Learned estimates of DFT results for real and hypothetical materials (not first-principles results):

According to ML-r²SCAN+rVV10 and r²SCAN, As2Ca2Mg (Cmc21) has an effective mass of the hole polaron of 0.72 m_e.